# A fitted model's guesses for materials that may not exist (not simulated directly)

Compound & Symmetry & System & Functional & Remark & Result \\
\hline
Pr2C2H & P21/m & neutral Pr vacancy, Pr-rich & ML-DFT-r2SCAN & - & formation energy 3.22 eV \\
CaMg2–6H-SiC (000-1) interface & - & - & ML-r2SCAN with HSE06 band edges & this method failed a lab check & electron barrier 1.86 eV \\
Ca2In–diamond (100) interface & - & - & ML-DFT-r2SCAN & - & interface energy 3.71 J/m² \\
InAuSe4 & P2/c & - & ML-DFT-r2SCAN & - & static dielectric constant 18.8 \\
orthorhombic Fe4Co3Si(0 0 1) surface & No. 25 & - & ML-DFT-r2SCAN & - & surface energy 2.30 J/m2 \\
amorphous ZrO2 with a Ru3V overlayer & - & - & ML-DFT-r2SCAN & a learned potential made the glass & unrelaxed work of separation 2.50 J/m² \\
trigonal MgZnO2 & No. 156 & substitutional lithium impurity at the zinc site (Li_Zn) & ML-r2SCAN with HSE06 band edges & further charges may be stable & transition level above valence band (0/-1) 1.00 eV \\
NdHg (100) (Pm-3m) contact to K3OI (100) (Pm-3m) & - & - & ML-r2SCAN+rVV10 with HSE06 band edges & this method failed a lab check; 4f levels left out & electron barrier -0.17 eV \\